Estimates for ideal, clean interfaces

crystal & method & remark & result \\
\hline
calcium chloride (010)/calcium pyroniobate (110) & ML-estimated r²SCAN+rVV10 & - & separation work 0.4 J/m^2 \\
CuAu (101)/N-ended ε-Fe2N-type ditantalum nitride ($\bar{1}$2$\bar{1}$1) interface & ML-estimated r²SCAN+rVV10 & this method has passed no lab check, and failed one on pairs that react & ideal work of separation (W$_{sep}$) 2.7 J/m^2 \\
body-centered cubic tungsten (110)/NbGa$_{3}$ (001) & ML-estimated r²SCAN+rVV10 & - & separation work 5 J/m^2 \\
Fdd2 PtF4(110) on P42/mnm MgF2(110) & ML-estimated r²SCAN+rVV10 & - & separation work 0.6 J/m^2 \\
yttrium antimonide (100)/SrNb$_{4}$O$_{6}$ (001) & ML-estimated r²SCAN+rVV10 & - & separation work 1.5 J/m^2 \\
I4/mmm Gd2BiO2(101) on Fm-3m Cs2PtCl6(110) & ML-estimated r²SCAN+rVV10 & this method failed a lab check: work of separation & separation work 1.1 J/m^2 \\
I41/amd Sn(101) on P-62m Pt2Ge(10-10) & ML-estimated r²SCAN+rVV10 & - & separation work 2.3 J/m^2 \\
P-3m1 Ni2In3(10-10) on Fm-3m Co(100) & ML-estimated r²SCAN+rVV10 & - & separation work 2.9 J/m^2 \\
Y$_{3}$Ge$_{5}$ (011)/HfIr$_{3}$ (100) & ML-estimated r²SCAN+rVV10 & - & separation work 4.7 J/m^2 \\
HoTl (100)/Ag$_{3}$Sn (001) & ML-estimated r²SCAN+rVV10 & - & separation work 2.3 J/m^2 \\
PdGa (111)/Mo$_{3}$Ge (100) & ML-estimated r²SCAN+rVV10 & - & separation work 3.7 J/m^2 \\
iron platinum (001)/HoTl (111) & ML-estimated r²SCAN+rVV10 & - & separation work 3.6 J/m^2 \\
lanthanum monosulfide (100)/tantalum hemicarbide (01$\bar{1}$1) & ML-estimated r²SCAN+rVV10 & - & separation work 1.7 J/m^2 \\
barium bismuthate (111)/lanthanum yttrium oxide (001) & ML-estimated r²SCAN+rVV10 & - & separation work 2.2 J/m^2 \\
iron diselenide (101)/InGaO$_{3}$ (11$\bar{2}$0) & ML-estimated r²SCAN+rVV10 & - & separation work 0.9 J/m^2 \\
Im-3m Nb(110) on P-3m1 Mg3Sb2(10-11) & ML-estimated r²SCAN+rVV10 & this method failed a lab check: work of separation & separation work 2.1 J/m^2 \\
trichromium silicide (111)/palladium silicide (0001) & ML-estimated r²SCAN+rVV10 & - & separation work 4.9 J/m^2 \\
yttrium (0001)/β-YF3-type yttrium fluoride (001) interface & ML-estimated r²SCAN+rVV10 & this method failed a lab check: a work of adhesion's change between two substrates & ideal work of separation (W$_{sep}$) 1.3 J/m^2 \\
P63/mmc Tb(0001) on P-3m1 Ta2C(10-10) & ML-estimated r²SCAN+rVV10 & - & separation work 4.6 J/m^2 \\
R-3m Bi(01-12) on I4/mcm Mo5Si3(110) & ML-estimated r²SCAN+rVV10 & - & separation work 2.2 J/m^2 \\
trinickel silicide (100)/AgYTe$_{2}$ (001) & ML-estimated r²SCAN+rVV10 & this method failed a lab check: work of separation & separation work 2.1 J/m^2 \\
Nb$_{3}$Te (110)/rhombohedral lanthanum aluminate (10$\bar{1}$4) & ML-estimated r²SCAN+rVV10 & this method failed a lab check: work of separation & separation work 2.3 J/m^2 \\
YbPd (111)/titanium diselenide (0001) & ML-estimated r²SCAN+rVV10 & - & separation work 1.6 J/m^2 \\
calcium (111)/Nb$_{4}$O$_{5}$ (201) & ML-estimated r²SCAN+rVV10 & - & separation work 1.8 J/m^2 \\
Fm-3m Co2MnAl(100) on Pnma SrNbO3(010) & ML-estimated r²SCAN+rVV10 & - & separation work 3.5 J/m^2 \\
triiron aluminide (100)/NbRh$_{3}$ (100) & ML-estimated r²SCAN+rVV10 & - & separation work 4.3 J/m^2 \\
Fm-3m Cu(100) on R-3 BaSnF6(01-12) & ML-estimated r²SCAN+rVV10 & this method failed a lab check: work of separation & separation work 0.5 J/m^2 \\
Sr$_{4}$As$_{2}$O (001)/sodium magnesium fluoride (101) & ML-estimated r²SCAN+rVV10 & - & separation work 0.6 J/m^2 \\
tungsten mononitride (10$\bar{1}$0)/bismuth oxyselenide (103) & ML-estimated r²SCAN+rVV10 & this method failed a lab check: work of separation & separation work 0.9 J/m^2 \\
titanium aluminide (110)/scandium monosilicide (001) & ML-estimated r²SCAN+rVV10 & - & separation work 2.4 J/m^2 \\
FeAl$_{3}$Si$_{2}$ (001)/tantalum diboride (10$\bar{1}$2) & ML-estimated r²SCAN+rVV10 & - & separation work 3.7 J/m^2 \\
body-centered cubic tungsten (100)/indium bismuthide (001) & ML-estimated r²SCAN+rVV10 & - & separation work 2.8 J/m^2 \\